ML-r²SCAN predicts that cubic Pr₃Sb₅O₁₂ (No. 217) has an ω_LO,max at Γ of 695 cm-1. ML-r2SCAN+rVV10 predicts that BiAl2GaS6 (P21/m) has an ω_LO,max at Γ of 504 cm-1. ML-r2SCAN+rVV10 predicts that chalcopyrite CdSnSb₂ has an ω_LO,max at Γ of 188 cm-1. ML-r2SCAN+U gives Ca5PbO6 (C2/m) an ω_LO,max at Γ of 537 cm-1. ML-r²SCAN gives RbNaO (P4/nmm) an ω_LO,max at Γ of 411 cm-1. ML-r²SCAN predicts that Zn3GaRhO6 (R3m) has an ω_LO,max at Γ of 675 cm-1. ML-r2SCAN+rVV10 gives monoclinic AgMgInSe₃ (No. 8) an ω_LO,max at Γ of 322 cm-1. ML-r2SCAN+rVV10 gives tetragonal AuAlSe₂ (No. 84) an ω_LO,max at Γ of 400 cm-1. ML-r²SCAN predicts that triclinic Si₄Ag₈Sn₃GeS₁₆ (No. 2) has an ω_LO,max at Γ of 568 cm-1. ML-r²SCAN gives rhombohedral TlSnO (No. 146) an ω_LO,max at Γ of 523 cm-1. ML-r2SCAN+rVV10 gives orthorhombic Si₂SbAs₃ (No. 55) an ω_LO,max at Γ of 440 cm-1. ML-r2SCAN+rVV10 gives orthorhombic K₂LiScP₂ (No. 72) an ω_LO,max at Γ of 405 cm-1.